# Output of a DFT surrogate for known or invented materials (not calculations)

We ran ML-r²SCAN+rVV10 with HSE06 band edges on the Ag3PS4(010) [Pmn21]/GaSe(0001) [P-6m2] heterojunction and found that its conduction offset (film less substrate) is -0.06 eV.

When Rh3Ir7Tc7V13 (#148) is calculated with ML-r2SCAN, the Young's modulus is 337 GPa.

We ran ML-PBEsol+U on IrLi3F7 (#8) and found that its largest longitudinal e is 0.25 C/m².

We ran ML-r2SCAN on RhPdAl6Hf4 (#115) and found that its interband ε2 (1.25 eV) is 30.5.

We ran ML-r²SCAN shifted to the HSE06 gap on LaCaLiH6 (#143) and found that its onset of direct absorption at 1 per μm is 4.19 eV.

When a neutral v_Rh center in GaRh4La2Si3 (#115) (in the rhodium-rich limit) is calculated with ML-r2SCAN, the change of net moment is 0.00 μB.

We ran ML-HSE06 + SOC on Hg0.3125Zn0.5625Cd0.125S/GaAs0.25P0.75 on Ge0.9Sn0.1(001) and found that its predicted first layer's gap is 1.64 eV.

We ran ML-r²SCAN+rVV10 on CaMnO3(100) [Pnma] deposited on SiC(100) [F-43m] and found that its interface dipole is -0.80 eV.